Estimates, from a fitted model

compound | ML-estimated formation enthalpy [eV per atom]
Ag2Sb = 0.01
ruthenium dinitride (RuN2) (Pnnm) = 0.26
MgP = -0.68
MnI = -0.51
BFO = -2.8
Ga3Sr5 = -0.37
VTiBiO6 = -2.4
CrCaSiO4F = -3.2
Y1.59Si0.41 = -0.47
CeCaO3 = -3.6
PRhO4 = -1.8
Na3HI2 = -1.1
iron monoantimonide (FeSb) = -0.08
mercuric nitride (Hg3N2) = 0.44
DyZn2 = -0.44
CdP (Pbca) = -0.17